Estimated by a model fitted to DFT

Q: What does ML-predicted HSE06 give for one Cu atom in an interstitial position with an extra Cu atom between lattice sites as its nearest neighbour in α-quartz SiO2 (remark: shallow levels aren't counted)?
A: The transition level above valence band (+2/0) is 4.11 eV.

Task: estimate the estimated HSE06 result for an In_C substitution paired with tin in place of one carbon atom in cubic diamond (C) (remark: shallow levels aren't counted).
Answer: ε(+1/0) − E_V 3.01 eV

Task: estimate the ML-predicted HSE06 result for a lanthanum atom occupying a hafnium site beside an indium atom occupying a zirconium site in HfZrO4 (space group Pc) (an ordered alloy) (remark: shallow levels aren't counted).
Answer: location of ε(+2/+1) above the valence band edge 0.4 eV

Q: What does surrogate HSE06 give for Ag on Hf's site next to interstitial Cr in polar orthorhombic HfO2 (remark: shallow levels aren't counted)?
A: The thermodynamic charge transition level (-4/-5) from the valence band is 5.81 eV.

Task: estimate the ML-estimated HSE06 result for the W_Ga-Ga_i complex in β-Ga2O3 (remark: shallow levels aren't counted).
Answer: energy of the +5/+4 transition above the valence band top 1.46 eV

Task: estimate the estimated HSE06 result for the Al_Sc-Zn_Sc complex in bixbyite Sc2O3 (remark: shallow levels aren't counted).
Answer: -1/-3 charge-state transition energy above the VBM 5.51 eV

Task: estimate the ML-estimated HSE06 result for O at an interstitial site in the first coordination shell of the Ga-on-Zr substitution in monoclinic ZrO2 (space group P21/c) (remark: shallow levels aren't counted).
Answer: thermodynamic charge transition level (0/-1) from the valence band 1.46 eV

Q: What does ML-HSE06 give for a single Ca atom replacing Al and one Zn atom in place of a host Al atom on neighbouring sites in sapphire (Al2O3) (remark: shallow levels aren't counted)?
A: The -1/-2 charge-state transition energy above the VBM is 1.85 eV.

Task: estimate the ML-predicted HSE06 result for one Ge atom in place of a host Si atom as a nearest neighbour of the Mn_Si substitutional defect in β-Si3N4 (remark: shallow levels aren't counted).
Answer: E(0/-1) − E_VBM 2.1 eV

Task: estimate the surrogate HSE06 result for the K_i-Ni_i pair in wurtzite GaN (space group P63mc) (remark: shallow levels aren't counted).
Answer: transition level above valence band (+2/+1) 1.36 eV

Q: What does ML-estimated HSE06 give for a single In interstitial in the first coordination shell of one Mo atom in place of a host In atom in bixbyite In2O3 (space group Ia-3) (remark: shallow levels aren't counted)?
A: The (+6/+5) level measured from the valence band maximum is 0.74 eV.

Task: estimate the surrogate hybrid DFT (HSE06) result for P replacing Y complexed with a vanadium interstitial defect in cubic yttrium oxide (remark: shallow levels aren't counted).
Answer: transition level above valence band (-2/-3) 5.12 eV

Q: What does ML-predicted HSE06 give for one Na atom in place of a host In atom and Na substituting for In side by side in zinc-blende InP (space group F-43m) (remark: shallow levels aren't counted)?
A: The -2/-3 ionization level above the VBM is 0.89 eV.

Task: estimate the ML-predicted HSE06 result for Co at an interstitial site directly beside one Ge atom in place of a host B atom in cubic BN (remark: shallow levels aren't counted).
Answer: transition level above valence band (+3/+2) 0.98 eV

Task: estimate the ML-estimated HSE06 result for N at an O site paired with Na in place of one Si atom in ZrSiO4 (space group I41/amd) (remark: shallow levels aren't counted).
Answer: ε(+4/+1) − E_V 1.59 eV

Q: What does ML-predicted HSE06 give for Zr on Al's site next to interstitial Cr in wurtzite AlN (remark: shallow levels aren't counted)?
A: The energy of the +4/+3 transition above the valence band top is 0.08 eV.

Task: estimate the ML-predicted HSE06 result for the W-on-Ga substitution with Ti at a site normally held by In as its nearest neighbour in crystalline InGaZnO4, with Ga and Zn ordered in rows (remark: shallow levels aren't counted).
Answer: (+4/+3) level measured from the valence band maximum 1.83 eV

Task: estimate the ML-predicted HSE06 result for Fe occupying one Ti site as a nearest neighbour of Fe occupying one Ti site in tetragonal SrTiO3 (remark: shallow levels aren't counted).
Answer: transition level above valence band (-2/-3) 3.25 eV

Task: estimate the ML-estimated HSE06 result for the nearest-neighbour configuration of a single Mg atom replacing Ce and Li on the Ce sublattice in ceria (CeO2) (space group Fm-3m) (remark: shallow levels aren't counted).
Answer: ε(0/-1) − E_V 1.03 eV

Task: estimate the ML-estimated HSE06 result for a nearest-neighbor pair of substitutional Te on the O sublattice and Sc at a Mg site in rock-salt MgO (remark: shallow levels aren't counted).
Answer: transition level above valence band (+2/+1) 1.11 eV

Task: estimate the ML-predicted HSE06 result for Nb on Mo's site next to Si on Mo's site in 2H-MoS2 (space group P63/mmc) (remark: shallow levels aren't counted).
Answer: ε(-1/-2) − E_V 0.74 eV

Q: What does ML-estimated HSE06 give for Cu on Ga's site next to Te on P's site in zinc-blende GaP (space group F-43m) (remark: shallow levels aren't counted)?
A: The transition level above valence band (0/-1) is 0.41 eV.

Task: estimate the estimated HSE06 result for the nearest-neighbour pair of substitutional Cd on the Si site and Pd at a site normally held by Si in diamond cubic Si (space group Fd-3m) (remark: shallow levels aren't counted).
Answer: position of the +1/0 level above the VBM 0.13 eV

Q: What does ML-predicted HSE06 give for the 1NN complex of one Li atom in place of a host Ga atom with substitutional Si on the As site in ZB GaAs (remark: shallow levels aren't counted)?
A: The ε(-1/-2) above the valence band maximum is 0.73 eV.

Task: estimate the estimated HSE06 result for Al on Hf's site next to Mo on Hf's site in hafnon, HfSiO4 (remark: shallow levels aren't counted).
Answer: ε(-1/-2) referenced to the valence band edge 5.31 eV

Task: estimate the ML-predicted HSE06 result for the Sb_Ge-Sc_Ge pair in rutile GeO2 (space group P42/mnm) (remark: shallow levels aren't counted).
Answer: location of ε(+1/0) above the valence band edge 0.21 eV

Task: estimate the ML-estimated HSE06 result for beryllium on the tin site paired with zinc in place of one tin atom in rutile SnO2 (remark: shallow levels aren't counted).
Answer: thermodynamic -2/-3 level above the valence band 2.23 eV

Q: What does ML-predicted hybrid DFT (HSE06) give for S on Si's site next to vanadium (V, which isn't a vacancy) on C's site in 3C-SiC (space group F-43m) (remark: shallow levels aren't counted)?
A: The transition level above valence band (+1/0) is 2.01 eV.

Q: What does ML-predicted HSE06 give for the C_Si-Ca_Ge pair in SiGe, ordered as zinc blende (the real alloy is random) (remark: shallow levels aren't counted)?
A: The transition level above valence band (-1/-2) is 0.67 eV.